the (0001) Ti3V3Bi2 surface (R32) was studied in ML-DFT-r2SCAN, where its electron work function equals 3.66 eV.
the (0001) TmZrTaTcC3 surface (P-3m1) was studied in ML-DFT-r2SCAN, where its electron work function equals 3.45 eV.
Within ML-DFT-r2SCAN, the (001) Ti2MoNi surface (P4/mmm) is found to have an electron work function of 4.14 eV.
The (105) surface of Zn4Sn3 (I4/mmm) was studied in ML-DFT-r2SCAN, where its electron work function equals 4.22 eV.
Within ML-DFT-r2SCAN, the (0001) MnGeSe3 surface (R-3) is found to have an electron work function of 5.50 eV.
Within ML-r2SCAN+rVV10, the (10-11) surface of La7NbPd12 (R-3m) is found to have an electron work function of 2.95 eV.
Within ML-DFT-r2SCAN, the (170) YPdIn2 surface (Cmcm) is found to have an electron work function of 3.67 eV.
Within ML-DFT-r2SCAN, the (201) surface of Sc3Co5Cu2 (P4/mbm) is found to have an electron work function of 3.79 eV.